Approximate values from a learned model for materials that may not exist.

Compound; Symmetry; Method; Static relative permittivity
Cs6TlGaSb4; P-4m2; ML-r²SCAN; 12.0
RaSrCaTeO6; F-43m; ML-r²SCAN; 20.2
NbTlGeSeO5; P-1; ML-r2SCANh; 18.6
Ba2TaO5; P-1; ML-r²SCAN; 15.0
Hf2O3Se; P4/nmm; ML-r²SCAN; 22.2
Mg2ZnTe3; Cc; ML-r2SCAN+rVV10; 8.2
ZnAl2Se4; I-4; ML-r2SCAN and r2SCAN+rVV10; 8.3
AcAlF6; R-3; ML-r²SCAN; 8.9
YInN2; P3m1; ML-r²SCAN; 18.3
Cu2MoO5; C2/m; ML-r2SCAN and HSE06; 8.6
Sc2BrNO2; Cm; ML-r2SCAN and r2SCAN+rVV10; 13.4
In2GeSe; I-42d; ML-r2SCAN and r2SCAN+rVV10; 17.4
PaAs2; P21/c; ML-r2SCAN and r2SCAN+rVV10; 35.6
Ba2CaMnFe2F14; P63/m; ML-r2SCAN+U and HSE06; 9.7
BiMgTaO6; P42nm; ML-r²SCAN; 21.0
HgTeS3; R3c; ML-r2SCANh; 22.1
BeHgSe2; I-42d; ML-r2SCANh; 14.0
Fr3MoF8; I-42m; ML-r2SCAN+U and HSE06; 8.0
Pb2NiTeO6; Fm-3m; ML-PBEsol+U; 55.5
Sr3Fe2(SeO3)6; R-3c; ML-r2SCAN+U and HSE06; 9.2
NBr3; C2/m; ML-r2SCAN and r2SCAN+rVV10; 9.0
Ba3Nb2O2(TaO4)4; P-1; ML-r²SCAN; 28.7
CsScTe2; R-3m; ML-r²SCAN; 14.6
ordered Hf0.375Zr0.125Ti0.5O2; Cmc21; ML-PBE0; 37.3
CuNbO3; P-1; ML-r2SCAN+U and HSE06; 17.9
Sr3Ga2NiHgS8; P-1; ML-r²SCAN; 13.8
SmSnF7; P21; ML-r2SCAN0; 5.87
Sr3Fe10Ni3O18; R3m; ML-r²SCAN; 19.7
Ag2HgSiSe3S; Cm; ML-r2SCAN and r2SCAN+rVV10; 14.2
LiMgAl3P4; C2/m; ML-r²SCAN; 14.5
Ca3Cd5TeS7; P4/mmm; ML-r2SCAN and r2SCAN+rVV10; 24.0
CsRbPtS2; Imm2; ML-r2SCAN+rVV10, with PBEsol+U's ε∞; 9.3